Estimates for ideal, clean interfaces

Compound & Functional & Remark & Ideal work of separation [J/m²] \\
\hline
ScSe(100) [Fm-3m]/MoB(001) [I4_1/amd] interface & ML-estimated r2SCAN+rVV10 & - & 2.1 \\
WC(10-11) [P-6m2]/NaInSe2(11-20) [R-3m] interface & ML-estimated r2SCAN+rVV10 & this method failed a lab check: work of separation & 1.89 \\
NiAs(10-10) [P6_3/mmc]/BeSe(110) [F-43m] interface & ML-estimated r2SCAN+rVV10 & this method failed a lab check: work of separation & 0.97 \\
PbTe(100) [Fm-3m]/CdZnTe2(001) [P-4m2] [zincblende (100)] interface & ML-estimated r2SCAN+rVV10 & - & 0.54 \\
ZnAl2S4(110) [Fd-3m]/Ga2AsP(100) [P-4m2] [zincblende (110)] interface & ML-estimated r2SCAN+rVV10 & - & 0.65 \\
ScB2(10-11) [P6/mmm]/MgSe2(110) [Pa-3] interface & ML-estimated r2SCAN+rVV10 & this method failed a lab check: work of separation & 1.99 \\
R-3m NaInS2(10-14) on R-3 BiI3(01-12) & ML-estimated r2SCAN+rVV10 & - & 0.35 \\
Mo5Si3(100) [I4/mcm]/TbTe(100) [Fm-3m] interface & ML-estimated r2SCAN+rVV10 & - & 2.09 \\
RuAl(100) [Pm-3m]/SrS2(100) [I4/mcm] interface & ML-estimated r2SCAN+rVV10 & this method failed a lab check: work of separation & 2.83 \\
TiGe2(111) [Fddd]/YPt3(100) [Pm-3m] interface & ML-estimated r2SCAN+rVV10 & - & 3.72 \\
Mg3Nb6O11(11-20) [P-3m1]/CuI(110) [F-43m] interface & ML-estimated r2SCAN+rVV10 & - & 0.75 \\
Lu(10-10) [P6_3/mmc]/BaAg5(10-10) [P6/mmm] interface & ML-estimated r2SCAN+rVV10 & - & 2.44 \\
Li2PdO2(001) [Immm]/Ca2Si(100) [Pnma] interface & ML-estimated r2SCAN+rVV10 & - & 1.05 \\
Mo5Si3(110) [I4/mcm]/NiTe2(0001) [P-3m1] interface & ML-estimated r2SCAN+rVV10 & - & 2.23 \\
La(111)–wolframite-structured MgWO4(−111) interface & ML-estimated r2SCAN+rVV10 & this method failed a lab check: a work of adhesion's change between two substrates & 1.74 \\
Fm-3m ZrN(100) on P3121 IrGe4(0001) & ML-estimated r2SCAN+rVV10 & - & 2.03 \\